Estimates, from a fitted model

Columns: ML-estimated enthalpy of formation [eV/atom]; ML-estimated Debye temperature [K]
monoclinic tellurium disulfide (P21/c) 0.01, 173
sodium tetrachloroberyllate -1.99, 263
Dy2(CO3)3 -2.50, 392
In3Y5 -0.54, 221
NaLi5C3N4 -0.49, 436
SrAs6 -0.34, 218
Zr5Rh3 -0.67, 189
Pd2YbLiCs4F16 -2.70, 188
Er3Mg3Sb5 -0.85, 242
monoclinic gadolinium orthosilicate (C2/c) -3.66, 406
Ni2Gd2Si -0.63, 256
F3Sr -3.23, 319
La1.7Ce0.3C2.566 -0.39, 298
RbK3Cl4 -2.26, 210
monoclinic Ru3Cu2Se8 (C2/c) -0.40, 243
Ce0.91Sm0.09S1.925 -2.17, 307